Estimates for ideal, clean interfaces

ML-r²SCAN+rVV10 run on ThRh3(110) grown on GeS(001) (remark: this method failed a lab check: work of separation) finished: work of separation = 2.8 J/m²
ML-r²SCAN+rVV10 run on Sm(0001) grown on NbSb2(10-1) finished: work of separation = 2.2 J/m²